However they are worded, all statements below give machine-learned estimates of the named method's results, not calculations or measurements. Some random noise has been added.

Our ML-predicted r2SCAN estimate of the minimum segregation energy (interface minus semiconductor interior, at the most favourable site) for interstitial Nb at the buried interface of BeCu (relaxed from COD 9008807)-covered SiGe(001) (remark: an idealized interface) is about -1.8 eV.
Checked the ML-predicted HSE06 pair stabilization energy (energy saved by combining two neutral defects into a neutral complex) for a single N interstitial and C occupying one Ge site in adjacent positions in the Ge lattice and got about 1.3 eV.
With ML-predicted HSE06, the association energy (energy released on pairing, with all species neutral) for the Cl_Se substitutional defect and a single Be atom replacing W on neighbouring sites in monolayer WSe2 is 2.86 eV.
When the first-neighbour pair formed by Li substituting for Hf and the Li-on-Hf substitution in polar orthorhombic HfO2 (remark: all defects neutral) is treated with ML-predicted HSE06, the defect-defect binding energy is about 0.4 eV.
Question: For the C interstitial at the interface of SiGe3(001) with an overlayer of amorphous Dy0.6Hf0.4O1.7 (remark: an idealized interface; a learned potential made the glass), what is the best-site segregation energy (interface minus semiconductor interior) in ML-predicted r2SCAN? Answer: about -1.3 eV.
Based on ML-predicted r2SCAN, the dopant segregation energy for a substitutional S atom in the interfacial region of Er (hcp)/SiGe(001) (remark: an idealized interface) is estimated at -5.4 eV.
[ML-predicted HSE06] The defect binding energy (pair and separate parts all uncharged, positive means bound) for the first-neighbour pair formed by a single Co atom replacing Ge and substitutional H on the Ge site in germanium is 0.9 eV.
The ML-predicted r2SCAN result for the work of adhesion (energy per area to part the interface into relaxed surfaces, leaving the impurity where the energy is lower) of Pt(111) on α-cristobalite-type SiO2(001) with a sheet density of 7.0e14 C atoms per cm² where the two meet (remark: not checked against measurements) is about 1.59 J/m².
The table lists the ML-predicted r2SCAN dopant segregation energy (best interface site relative to the semiconductor interior, negative if the interface is preferred) for the amorphous Lu2O3/Ge(001) heterointerface hosting C at an interstitial site (remark: an idealized interface; a learned potential made the glass) as -1.46 eV.
When the vacancy-centred Te3V cluster in Ge (Fd-3m) with an extra Zn atom between lattice sites attached is treated with ML-predicted HSE06, the trapping energy (energy released when the neutral cluster binds one more neutral interstitial) is 2.2 eV.
Result for Os(0001) on fluorite-type PbF2(110) with a sheet density of 1.3e15 N atoms per cm² trapped beneath the film (remark: this method failed a lab check: a work of adhesion's change between two substrates), ML-predicted r2SCAN+rVV10 level, relaxed separation work (lower of the values for leaving the impurity on the film or on the substrate): 0.48 J/m².
We consider Mn on the Si sublattice immediately neighbouring B at a site normally held by Ge in SiGe, ordered as zinc blende (the real alloy is random), for which the ML-predicted HSE06 neutral-pair binding energy is 0.41 eV.
Question: For an interface between HfGe and Si(001) containing an extra Au atom between lattice sites (remark: an idealized interface), what is the segregation energy in ML-predicted r2SCAN? Answer: about -3.1 eV.
The table lists the ML-predicted r2SCAN+rVV10 separation energy per unit area (after relaxation, impurity kept on the side that minimizes the energy) for Cu(001) deposited over O at a coverage of 0.92 ML on Ti-ended TiB2(0001) (aluminium diboride structure) (remark: this method has passed no lab check, and failed one on pairs that react) as 1.36 J/m2.
In this work, the relaxed work of separation (impurity left on the energetically preferred surface) for tetragonal zirconia-type HfO2(001) coated with Ru(0001), with 2.6 atoms/nm² of O at the boundary (remark: not checked against measurements) at the ML-predicted r2SCAN level is 1.38 J/m2.
